# Learned estimates of DFT results for real and hypothetical materials (not first-principles results)

Calculations on LaTaO4(100) deposited on Sc2O3(100) with ML-r²SCAN+rVV10 with HSE06 band edges yield a VBO (LaTaO4 relative to Sc2O3) of -0.13 eV. Calculations on CuInSe2(110) deposited on InSe(0001) [P63/mmc] with ML-r²SCAN+rVV10 with HSE06 band edges yield a VBO (CuInSe2 relative to InSe) of 0.31 eV. Calculations on BiF3(100) deposited on La2O2S(0001), lattice match 2 with ML-r²SCAN+rVV10 with HSE06 band edges yield a VBO (BiF3 relative to La2O2S) of -2.28 eV. With ML-r²SCAN+rVV10 with HSE06 band edges, we obtain for ZnTe(110) deposited on ZnSe(110) a VBO (ZnTe relative to ZnSe) of 0.76 eV. With ML-r²SCAN+rVV10 with HSE06 band edges, we obtain for monoclinic Al2O3(100) deposited on Rh2O3(100) a VBO (Al2O3 relative to Rh2O3) of -1.88 eV. Calculations on BiTaO4(010) deposited on SrAu2O4(100) with ML-r²SCAN+rVV10 with HSE06 band edges yield a VBO (BiTaO4 relative to SrAu2O4) of -0.28 eV. Calculations on BP(110) deposited on Ge(111) with ML-r²SCAN+rVV10 with HSE06 band edges yield a VBO (BP relative to Ge) of -0.85 eV. With ML-r²SCAN+rVV10 with HSE06 band edges, we obtain for InSbS3(001) deposited on RuAl2(001), lattice match 2 a VBO (InSbS3 relative to RuAl2) of -1.82 eV. With ML-r²SCAN+rVV10 with HSE06 band edges, we obtain for ZnCN2(100) deposited on monoclinic Ga2O3(100) a VBO (ZnCN2 relative to Ga2O3) of 1.28 eV. With ML-r²SCAN+rVV10 with HSE06 band edges, we obtain for As2S3(010) deposited on CuGaS2(110) a VBO (As2S3 relative to CuGaS2) of -0.93 eV. Calculations on Rb2Te(111) deposited on La2O2S(01-11) with ML-r²SCAN+rVV10 with HSE06 band edges yield a VBO (Rb2Te relative to La2O2S) of 1.19 eV. With ML-r²SCAN+rVV10 with HSE06 band edges, we obtain for Pnma Ca2Sn(101) on P63mc GaN(11-20) a VBO (Ca2Sn relative to GaN) of 2.19 eV. With ML-r²SCAN+rVV10 with HSE06 band edges, we obtain for SrF2(111) deposited on Si(111), lattice match 2 a VBO (SrF2 relative to Si) of -5.84 eV. With ML-r²SCAN+rVV10 with HSE06 band edges, we obtain for CsPbF3(110) deposited on Ca4Sb2O(001) a VBO (CsPbF3 relative to Ca4Sb2O) of -2.07 eV. Calculations on R-3m CuRhO2(10-11) on P63/mmc BN(0001) with ML-r²SCAN+rVV10 with HSE06 band edges yield a VBO (CuRhO2 relative to BN) of 0.97 eV. With ML-r²SCAN+rVV10 with HSE06 band edges, we obtain for SrCN2(01-12) deposited on Ba4As2O(001) a VBO (SrCN2 relative to Ba4As2O) of -2.21 eV.